Values estimated by a neural network for materials that may not exist.

Q: What does ML-DFT-r2SCAN give for Mg2CuFeO3Se in P4/nmm, tetragonal?
A: The mh is 1.42 m0.

Q: What does an ML model of a learned potential give for non-crystalline SiO2-Al2O3-TiO2-Ta2O5 (molar ratio 44.4:20.9:24.8:9.8)?
A: The mass density ρm is 3.46 g/cc.

Q: What does ML-DFT-r2SCAN give for TaCu57SiNi7 in Pmna, orthorhombic?
A: The predicted energy band gap is 0.00 eV.

Task: estimate the ML-r2SCAN with HSE06 band edges result for Li on the Ca site (Li(Ca)) in grossite (CaAl4O7) (at the defect's most favorable μ limit) (remark: further charges may be stable).
Answer: formation energy ΔEf with the Fermi level at the center of the bandgap 1.20 eV

Q: What does ML-DFT-HSE06 give for BaIn2Te2S2 in Cccm, orthorhombic?
A: The predicted energy band gap is 2.46 eV.

Task: estimate the ML-DFT-r2SCAN result for crystalline Ta3WC4 on amorphous HfO2 (remark: a learned potential made the glass; this method failed a lab check).
Answer: effective gate work function φm,eff 3.98 eV

Task: estimate the ML-DFT-r2SCAN result for one thulium and one oxygen atom with their lattice sites swapped in TmSc6TiO12 in Ia-3, cubic (charge: 0).
Answer: swap energy ΔE_swap for two nearby atoms 9.03 eV

Task: estimate the ML-DFT-r2SCAN result for Zn3Co6Bi3Mo4N8(110) in P23, cubic.
Answer: vacuum work function 4.28 eV

Q: What does ML-DFT-r2SCAN give for W3Re2C4(0001) in P63/mmc, hexagonal?
A: The surface energy γ is 3.58 J/m^2.

Task: estimate the ML-r2SCAN+rVV10 result for a P-6m2 TaN(10-10)/Fm-3m TbN(100) stack (remark: this method failed a lab check).
Answer: W_sep 1.08 J/m^2

Q: What does ML-r2SCAN+rVV10 give for amorphous W oxide (remark: a learned potential made the glass)?
A: The Young's modulus E is 39.6 GPa.

Task: estimate the ML-r2SCAN+rVV10 result for a Sr(111) coating on Bi2O3(−101) (remark: this method failed a lab check).
Answer: W_sep 2.11 J/m^2

Q: What does ML-r2SCAN+rVV10 with HSE06 band edges give for I4/mcm BaTe2(112) grown on Pm-3m SrTiO3(110)?
A: The valence band step from SrTiO3 to BaTe2 is 2.95 eV.

Task: estimate the ML-DFT-r2SCAN result for C9H6O8Pb2 in P-1, triclinic.
Answer: conduction-band effective mass 3.5 m0

Task: estimate the ML-DFT-r2SCAN result for spinel Rh2FeS4 (remark: without LO-TO splitting).
Answer: highest optical phonon frequency at Γ 370 1/cm

Q: What does ML-DFT-r2SCAN give for KBaSrPaO5(01-12) in P3m1, trigonal?
A: The ionization potential (IP) is 3.86 eV.

Task: estimate the ML-DFT-HSE06 result for Zn4B6O12Te(110) in I-43m, cubic (from the bulk band edges).
Answer: ionization potential (IP) 8.19 eV

Q: What does ML-r2SCAN+rVV10 give for Rb5H4ClNO3S in I4?
A: The predicted energy band gap is 1.75 eV.

Q: What does ML-HSE06 + spin-orbit coupling give for the junction between In0.6875Ga0.3125As and In0.5625Al0.4375As0.9375P0.0625 (substrate: InP(110)) (remark: this method failed a lab check)?
A: The valence band step from In0.5625Al0.4375As0.9375P0.0625 to In0.6875Ga0.3125As is 0.31 eV.

Q: What does ML-DFT-r2SCAN give for one manganese and one nickel atom with their lattice sites swapped in Mn6Ni16Ge7 in Fm-3m, cubic (charge: 0)?
A: The swap energy ΔE_swap for two nearby atoms is 0.70 eV.

Task: estimate the ML-r2SCAN+rVV10 result for Cu2Ge2Te3 in C2221, orthorhombic.
Answer: E_form 0.00 eV atom⁻¹

Task: estimate the ML-DFT-HSE06 result for MgS2 in Pa-3, cubic.
Answer: predicted energy band gap 3.49 eV

Q: What does ML-DFT-r2SCAN give for MnRu3O8(110) in Immm, orthorhombic?
A: The surface energy γ is 1.29 J/m^2.

Q: What does ML-r2SCAN+rVV10 give for ordered Hg0.5Zn0.5Te in Pmn21, orthorhombic?
A: The mh is 0.44 m0.

Q: What does ML-RPBE give for Pt7AlSi2(001) in I4/mmm, tetragonal?
A: The RPBE ΔE_ads(*O) is 0.82 eV.

Q: What does ML-RPBE give for InC(121) in Immm, orthorhombic?
A: The RPBE ΔE_ads(*N) is 1.02 eV.

Task: estimate the ML-r2SCAN+rVV10 result for a F-43m CuCl(110)/Fm-3m CdO(100) stack, lattice match 2 (remark: this method failed a lab check).
Answer: W_sep 0.59 J/m^2

Q: What does ML-DFT-r2SCAN give for MgHfCoNi(100) in F-43m, cubic?
A: The surface energy γ is 2.23 J/m^2.

Q: What does ML-r2SCAN with HSE06 band edges give for a TaB/GaP(110) Schottky contact (remark: this method failed a lab check)?
A: The Schottky barrier height for electrons is 1.10 eV.

Task: estimate the ML model of the study of adsorption in HSE06 (starting from r2SCAN's structures) result for Li3AsSe4(010) in Pmn21, orthorhombic.
Answer: CO adsorption energy (HSE06) -0.23 eV

Task: estimate the ML-r2SCAN+rVV10 result for a NbSe2 contact to ML MoSSe (Se side down).
Answer: ideal work of separation (unrelaxed) 0.32 J/m^2

Q: What does ML-DFT-HSE06 give for SrLaPSe in R3m, rhombohedral?
A: The predicted energy band gap is 1.50 eV.